# Properties predicted by machine learning

ML-hybrid DFT (HSE06) run on Ti3Sn7O20 (Cmmm), N on O's site (remark: further charges may be stable) finished: (0/-) charge transition level above the VBM = 1.9 eV
ML-r2SCAN with HSE06 band edges run on tetragonal MgAs₂ (I4₁22), C at the As position (remark: further charges may be stable) finished: (0/-) charge transition level above the VBM = 0.5 eV
ML-r2SCAN+rVV10 with HSE06 band edges run on Si4S9 (Pca21), Si vacancy (remark: further charges may be stable) finished: (0/-) charge transition level above the VBM = 2.0 eV
ML-r2SCAN with HSE06 band edges run on monoclinic BaSiP₂O₈ (C2/m), N at the O position (remark: further charges may be stable) finished: (0/-) charge transition level above the VBM = 2.8 eV
ML-r2SCAN+rVV10 with HSE06 band edges run on monoclinic Sn₂Cu₂Ga₂Te₃S₇ (C2/m), Zn at the Cu position (remark: further charges may be stable) finished: (0/-) charge transition level above the VBM = 0.9 eV
ML-r2SCAN+rVV10 with HSE06 band edges run on monoclinic InLa₂Na₃S₆ (C2/m), Sn at the In position (remark: further charges may be stable) finished: (0/-) charge transition level above the VBM = 1.8 eV
ML-r2SCAN+rVV10 with HSE06 band edges run on cubic IrPS (P2₁3), Cl at the S position (remark: further charges may be stable) finished: (0/-) charge transition level above the VBM = 2.5 eV
ML-r2SCAN+rVV10 with HSE06 band edges run on cubic InAs (F-43m), Se at the As position (remark: further charges may be stable) finished: (0/-) charge transition level above the VBM = 0.9 eV
ML-r2SCAN+rVV10 with HSE06 band edges run on monoclinic Ga₂TeS₂ (P2₁), Te vacancy (remark: further charges may be stable) finished: (0/-) charge transition level above the VBM = 1.7 eV
ML-DD-RSH-CAM run on monoclinic C₆H₈ClNO (P2₁/c), O vacancy (remark: further charges may be stable) finished: (0/-) charge transition level above the VBM = 5.0 eV
ML-DD-RSH-CAM run on beta-CuSCN (P6₃mc), Co at the S position (remark: further charges may be stable) finished: (0/-) charge transition level above the VBM = 2.6 eV
ML-hybrid DFT (HSE06) run on CuSn2O5 (Cmcm), Al on Sn's site (remark: further charges may be stable) finished: (0/-) charge transition level above the VBM = 0.9 eV
ML-r2SCAN with HSE06 band edges run on orthorhombic VYO₄ (Cmcm), Mo at the vanadium position (remark: further charges may be stable) finished: (0/-) charge transition level above the VBM = 4.8 eV
ML-r2SCAN+rVV10 with HSE06 band edges run on orthorhombic SrS₃ (Aea2), H interstitial (remark: further charges may be stable) finished: (0/-) charge transition level above the VBM = 0.4 eV
ML-hybrid DFT (HSE06) run on cubic RuFeTiSi (F-43m), In at the Si position (remark: further charges may be stable) finished: (0/-) charge transition level above the VBM = 0.0 eV
ML-DD-RSH-CAM run on cubic Al₃GaAs₄ (P-43m), Mg at the Ga position (remark: further charges may be stable) finished: (0/-) charge transition level above the VBM = 0.1 eV